Machine-learning estimates for possibly hypothetical materials (not simulated directly)

When the (110) surface of Li2SrGeS4 (I-42m) (from the bulk band edges) is calculated with ML-DFT-HSE06, the IP is 5.66 eV.
When the (100) surface of SrCu2O3 (Pmmn) (from the bulk band edges) is calculated with ML-DFT-r2SCAN, the IP is 4.26 eV.
We ran ML-DFT-r2SCAN on a spinel ZnY2Se4(100) slab (from the bulk band edges) and found that its IP is 5.77 eV.
We ran ML-DFT-HSE06 on a K6Na3AlSb4(10-10) slab (#194) (from the bulk band edges) and found that its IP is 2.78 eV.
When the (010) surface of PdP2 (P21/c) (from the bulk band edges) is calculated with ML-DFT-HSE06, the IP is 5.73 eV.
When the (010) surface of IrF5 (C2/c) (from the bulk band edges) is calculated with ML-r²SCAN+rVV10, the IP is 8.72 eV.
When a Cd4GeS5(100) slab (#79) (from the bulk band edges) is calculated with ML-DFT-HSE06, the IP is 5.51 eV.
When a CsTa(PO4)2(20-1) slab (#12) (from the bulk band edges) is calculated with ML-DFT-r2SCAN, the IP is 8.06 eV.